Machine-learning estimates, not calculations

Q: What does ML-r2SCAN+rVV10 give for cubic zinc selenide (100) on an orthorhombic Ca<sub>3</sub>Ti<sub>2</sub>O<sub>7</sub>(100) substrate?
A: The interfacial work of separation is 1.13 J/m^2.

Q: What does ML-r2SCAN+rVV10 give for hexagonal dysprosium(0001) on an orthorhombic dicobalt silicide (001) substrate?
A: The interfacial work of separation is 3.74 J/m^2.

Q: What does ML-r2SCAN+rVV10 give for hexagonal copper(I) iodide (10-10) on a cubic potassium hexachlorostannate (111) substrate?
A: The interfacial work of separation is 0.2 J/m^2.

Task: estimate the ML-r2SCAN+rVV10 result for orthorhombic platinum silicide (011) on a hexagonal AlTi<sub>4</sub>N<sub>3</sub>(0001) substrate.
Answer: interfacial work of separation 4.14 J/m^2

Q: What does ML-r2SCAN+rVV10 give for TiN(001) on V2O5(001) (shcherbinaite structure) (remark: this method failed a lab check: a work of adhesion's change between two substrates)?
A: The interfacial work of separation is 1.27 J/m^2.

Q: What does ML-r2SCAN+rVV10 give for rhombohedral CuRhO<sub>2</sub>(10-11) on a rhombohedral AgScO<sub>2</sub>(0001) substrate?
A: The interfacial work of separation is 1.53 J/m^2.

Task: estimate the ML-r2SCAN+rVV10 result for trigonal ditantalum nitride (11-2-1) on a cubic cesium bromide (110) substrate (remark: this method failed a lab check: work of separation).
Answer: interfacial work of separation 0.5 J/m^2

Q: What does ML-r2SCAN+rVV10 give for tetragonal iron platinum (001) on a cubic trinickel silicide (100) substrate?
A: The interfacial work of separation is 4.6 J/m^2.

Q: What does ML-r2SCAN+rVV10 give for orthorhombic scandium monogermanide (001) on a cubic VTc(110) substrate?
A: The interfacial work of separation is 3.39 J/m^2.

Q: What does ML-r2SCAN+rVV10 give for hexagonal tungsten carbide (10-10) on a hexagonal beryllium oxide (11-20) substrate (remark: this method failed a lab check: work of separation)?
A: The interfacial work of separation is 0.35 J/m^2.

Q: What does ML-r2SCAN+rVV10 give for cubic yttrium monoselenide (100) on an orthorhombic dicobalt silicide (100) substrate?
A: The interfacial work of separation is 2.78 J/m^2.

Task: estimate the ML-r2SCAN+rVV10 result for Pnma Pt2Ge3(001) on P63/mmc Lu(10-10).
Answer: interfacial work of separation 4.08 J/m^2